Properties predicted by machine learning for possibly hypothetical materials (not calculations):

We ran ML-r²SCAN+rVV10 on the Fd-3m YPt<sub>2</sub> (110)/P4/nmm CaHI (001) interface (remark: this method failed a lab check) and found that its work of separation is 0.52 J/m².
We ran ML-DFT-HSE06 on rhombohedral Li<sub>3</sub>Sc<sub>3</sub>ZrSe<sub>8</sub> (R-3m) and found that its estimated band gap is 1.67 eV.
When amorphous SiO2/HfO2 with an oxide layer of 75% Po and 25% Ti is calculated with ML-DFT-r2SCAN (remark: a learned potential made the glass; this method failed a lab check; the HfO2 is largely crystalline), the threshold shift is -0.826 V.
When the Mg–Hf exchange defect in monoclinic MgHf<sub>2</sub>F<sub>10</sub> (C2/c) (charge: 0) is calculated with ML-DFT-r2SCAN, the energy to exchange two nearby atoms is 1.36 eV.
When Ge as a dilute alloying solute in rhombohedral Mg (R-3m) is calculated with ML-r²SCAN+rVV10, the heat of solution from its element is -0.20 eV.
We ran ML-r²SCAN+U and HSE06 on monoclinic Mn(TeO<sub>3</sub>)<sub>2</sub> (P2<sub>1</sub>/c) and found that its electronic permittivity is 4.68.
We ran ML-DFT-r2SCAN on a (1 1 0)-oriented surface of orthorhombic MgCd<sub>3</sub>Se<sub>4</sub> (Pna2<sub>1</sub>) and found that its surface energy is 0.37 J/m².
When a (0 1 0)-oriented surface of monoclinic Mg<sub>3</sub>Hf<sub>2</sub>TeO<sub>10</sub> (P2<sub>1</sub>/c) is calculated with ML-RPBE, the adsorption energy of H by RPBE is -0.45 eV.
When a (0 1 0)-oriented surface of orthorhombic KLaCu<sub>2</sub>Ag<sub>2</sub>S<sub>6</sub> (Pmn2<sub>1</sub>) is calculated with an ML model of the study of adsorption in HSE06 (starting from r²SCAN+rVV10's structures), the adsorption energy of CO by HSE06 is -0.29 eV.
When a P antisite on the Ge site (PGe) in tetragonal Be<sub>2</sub>SnGeP<sub>4</sub> (I-4) is calculated with ML-r²SCAN+rVV10 with HSE06 band edges (remark: further charges may be stable), the transition level above valence band (+1/0) is 1.33 eV.
When Al6In2Se9S3 (Pmc21) is calculated with ML-r²SCAN and r²SCAN+rVV10, the electronic permittivity is 5.41.
We ran ML-DFT-r2SCAN on amorphous Co94Hf6 (remark: a learned potential made the glass) and found that its formation energy is 0.05 eV/atom.